Compound; Symmetry; Theory; Result
As2CaInO7; No. 14; ML-r2SCAN+U; valence-band hole effective mass 7.4 m₀
B3BaZn2; No. 191; ML-r2SCAN; E_f 0.01 eV per atom